Estimates for ideal, clean interfaces

Formula & Theory & Remark & Work of separation W$_{sep}$ [J m⁻²] \\
\hline
hexagonal Pd$_2$Si (0001)/trigonal CaO$_2$H$_2$ (0001) interface & ML-r2SCAN+rVV10 & this method failed a lab check: work of separation & 0.57 \\
cubic AuZn (100)/cubic MgAg (100) interface & ML-r2SCAN+rVV10 & - & 2.64 \\
hexagonal VP (10-10)/tetragonal AuI (001) interface & ML-r2SCAN+rVV10 & this method failed a lab check: work of separation & 0.32 \\
cubic TiN (100)/rock-salt TmN (100) interface & ML-r2SCAN+rVV10 & this method failed a lab check: work of separation & 1.34 \\
delafossite PtCoO$_2$ (0001)/cubic NbO (110) interface & ML-r2SCAN+rVV10 & - & 4.67 \\
Cmcm HfTe5(010) on P-3m1 PdTe2(0001) & ML-r2SCAN+rVV10 & - & 0.3 \\
bcc Na (110)/hexagonal NiAs (10-11) interface & ML-r2SCAN+rVV10 & - & 1.4 \\
cubic VN (100)/fluorite-type PrH$_2$ (110) interface & ML-r2SCAN+rVV10 & - & 1.58 \\